Surrogate-model predictions

## HoTl (110)/Mg (101̄0)
surrogate r2SCAN+rVV10 results
work of separation W_sep: 1.57 J m⁻²

## LaRh₂ (100)/hexagonal Co (101̄0)
surrogate r2SCAN+rVV10 results
work of separation W_sep: 3.21 J m⁻²

## ZrIr₃ (111)/TiRu (111)
surrogate r2SCAN+rVV10 results
work of separation W_sep: 4.41 J m⁻²

## TiSi₂ (010) [Cmcm]/YGa₂ (0001)
surrogate r2SCAN+rVV10 results
work of separation W_sep: 3.14 J m⁻²

## TiC (100)/LaAsTe (101)
surrogate r2SCAN+rVV10 results
remark: this method failed a lab check: work of separation
work of separation W_sep: 0.61 J m⁻²

## ZnAs (100)/CuCl (100)
surrogate r2SCAN+rVV10 results
work of separation W_sep: 1.27 J m⁻²

## ZrIr₃ (100)/Co₂AlSi₂ (011̄1)
surrogate r2SCAN+rVV10 results
work of separation W_sep: 5.38 J m⁻²

## Ba₃GeO (010)/BaTiF₆ (101̄0)
surrogate r2SCAN+rVV10 results
work of separation W_sep: 0.9 J m⁻²

## Fm-3m Al(110) on P43212 Cu2S(102)
surrogate r2SCAN+rVV10 results
remark: this method failed a lab check: work of separation
work of separation W_sep: 1.54 J m⁻²

## Cu₂HgSiTe₄ (110)/InP (110)
surrogate r2SCAN+rVV10 results
work of separation W_sep: 0.83 J m⁻²

## ThN (100)/AlTi₄N₃ (0001)
surrogate r2SCAN+rVV10 results
work of separation W_sep: 2.48 J m⁻²

## K₂PdCl₆ (111)/rhombohedral InSe (0001)
surrogate r2SCAN+rVV10 results
work of separation W_sep: 0.24 J m⁻²